Rough figures, taken from calculations and perturbed at random.

For B-doped Co at 700 K, the Gibbs free energy of grain boundary segregation at the approximate DFT (r2SCAN) level of theory is -2.14 eV.
For the Mn-for-Ga or Mn-for-In substitution at the heterointerface of In0.25Ga0.75N on (0001)-oriented GaN (incorporated dose: 2.85x10^14 at/cm2) (remark: a nearly equal site gives another shift), we find the approximate DFT (r2SCAN) E_seg (relative to bulk GaN) to be about -0.2 eV.
Approximate DFT (r2SCAN) predicts the minimum energy found with respect to the nearest pair for charge 0 and defect–defect distance 4.71 Å for As_{Ge}–In_{Ge} in germanium to be 0.44 eV.
For H_{i}–H_{i} in copper(I) oxide (Pn-3m), we find the approximate hybrid DFT (HSE06) E_bind for H_{i}^0 + H_{i}^0 -> (H_{i}–H_{i})^0 (isolated defects minus complex) to be 1.31 eV.
Using approximate DFT (r2SCAN), we find that the segregation energy from bulk Si for Li as an interstitial at the interface of Si0.5Ge0.5 on Si(110) (0.6×10¹⁴ per cm²) (remark: the alloy is an ordered stand-in) is about -0.11 eV.
With exchange and correlation described by approximate r²SCAN with HSE06 band edges, the p-SBH for InP (100) covered by TiC (remark: this method failed a lab check: a barrier's change between two contacts on one III–V crystal; this method failed a lab check: a barrier's change between two nitrides or other such compounds on Si or Ge) is about 0.56 eV.
